Please note that all values here are machine-learned estimates of the indicated method's results, not actual calculations or measurements. Some random noise has been added.

If you need the E_b (neutral pair from neutral constituents, positive means attraction) for a complex of zirconium-site titanium and zirconium-site sodium in monoclinic ZrO₂, ML-HSE06 hybrid DFT gives 0.9 eV.
The relaxed separation work (lower of the values for leaving the impurity on the film or on the substrate) that ML-r2SCAN meta-GGA assigns to a layer of RuAl(110) on a substrate of Al2O3(100) (β-gallia type) with S at 2/3 monolayer coverage sandwiched between them (remark: not checked against measurements) is 0.1 J/m².
The relaxed work of separation obtained with ML-r2SCAN+rVV10 for the In(101)/Nb-terminated 211 MAX-type Nb2AlC(0001) boundary decorated with 4.0 atoms/nm² of Ti (remark: this method has passed no lab check, and failed one on pairs that react) is 3.8 J/m².
The predicted work of separation (relaxed separated slabs minus the joined interface, per unit area, with the impurity on its preferred side) for the Bi(0001)/ZrO2(-111) (baddeleyite type) junction incorporating 9.8 atoms/nm² of Cl (remark: not checked against measurements), using ML-r2SCAN meta-GGA, is 0.1 J/m².
If ML-HSE06 hybrid DFT is used for substitutional calcium on the gallium site adjacent to a phosphorus vacancy in zinc-blende gallium monophosphide, the resulting binding energy (neutral defects, > 0 is attractive) is 3.5 eV.
Turning to substitutional P on the Ge site at an interface site in the NiSi2 (fluorite type)/Ge(100) stack (remark: an idealized interface), the ML-r2SCAN meta-GGA interfacial segregation energy amounts to about -1.6 eV.
Based on ML-r2SCAN meta-GGA, the interfacial dopant segregation energy for the Al (fcc)/Si(110) interface with the H interstitial (remark: an idealized interface) is estimated at about -1.1 eV.
With exchange and correlation described by ML-r2SCAN meta-GGA, the bulk-to-interface transfer energy (dopant energy at the best interface site minus that in the semiconductor) for the S interstitial placed at the Au (fcc)-on-Ge(100) interface (remark: an idealized interface) is -1.0 eV.
Our ML-HSE06 hybrid DFT estimate of the pairing energy (positive means attraction) for neutral pair from neutral constituents for Mn on In's site next to interstitial Co in CuAu-I ordered InGaAs2 (P-4m2, an ordered alloy) is 1.5 eV.
For reference, the ML-HSE06 hybrid DFT binding energy (neutral pair relative to its separate neutral parts, positive if bound) for ML WS2 with an added Al atom on top of the layer sitting right next to a single H adatom is 2.5 eV.
The ML-r2SCAN meta-GGA result for the interfacial segregation energy of N occupying one Si site sitting between the Y5Ge3 film and the Si(100) surface (remark: an idealized interface) is about -2.3 eV.
The relaxed separation energy per unit area for the Pt(001)/fluorite-type SrF2(111) boundary decorated with 2.6e14 O atoms per square centimetre (remark: not checked against measurements), according to ML-r2SCAN meta-GGA, is 0.20 J/m².
For a system consisting of the H interstitial next to the Nb interstitial in rutile TiO$_{2}$ (No. 136), the ML-HSE06 hybrid DFT binding energy (positive if they attract) (between neutral defects) is about -0.24 eV.
In the ML-r2SCAN+rVV10 description of the Sb(0001)/B-terminated aluminium diboride-type ZrB2(0001) interface after the addition of Cl at an areal density of 8.7 nm^-2 (remark: this method has passed no lab check, and failed one on pairs that react), the relaxed work of separation is about 0.6 J/m².
Within the ML-r2SCAN meta-GGA approximation, the interfacial work of separation (both surfaces relaxed, impurity retained by the one that binds it more strongly) for Ir(001)/Fe2P-type Pd2Si(10-11) with a sheet density of 9.4e14 S atoms per cm² between film and substrate (remark: not checked against measurements) takes the value 0.7 J/m².
ML-r2SCAN meta-GGA puts the relaxed work of separation for a layer of Cu(111) on a substrate of rhombohedral trifluoride-type AlF3(01-12) with 1/2 ML of H sandwiched between them (remark: not checked against measurements) at 0.1 J/m².
